Learned estimates of DFT results for materials that may not exist

With ML-r2SCAN+rVV10, we obtain for the t-ZrO2(100)/anti-K2NiF4-type Ca4Bi2O(001) interface an interface dipole of -1.26 eV.